Within ML-r2SCAN with HSE06 band edges, interstitial N in monoclinic TaTiBe2SbN6 [P2_1/c] (remark: further charges may be stable) is found to have a transition level above valence band (0/-1) of 1.5 eV.

Within ML-r2SCAN on a learned potential's paths, Sr vacancy diffusion in orthorhombic SrHfO3 (strontium hafnium oxide) [Pnma] (ion charge: 2, path: the easiest) is found to have a migration barrier of 3.5 eV.

monoclinic NaLu(SeO4)2 [C2/m] was studied in ML-r2SCAN, where its electronic permittivity by r2SCAN equals 2.7.

orthorhombic FeNi5Au3GeAs2 [Pmn2_1] was studied in ML-r2SCAN, where its formation energy equals -0.1 eV/atom.

Within ML-r2SCAN, monoclinic YHfNb8Al [P2_1/m] is found to have a plasma frequency of 3.3 eV.

tetragonal MgCu2Ag [P4mm] was studied in ML-r2SCAN, where its predicted band gap equals 0.0 eV.

Within ML-r2SCAN+rVV10, monoclinic AuGaTeSe [Cc] is found to have a formation energy of -0.3 eV/atom.

Within ML-HSE06+SOC, the junction between In0.375Ga0.625As0.875Sb0.125 and Al0.5Ga0.5As0.25Sb0.75 on a (001) AlAs0.4375Sb0.5625 substrate (remark: this method failed a lab check) is found to have a hole barrier from the first layer into the second of -0.2 eV.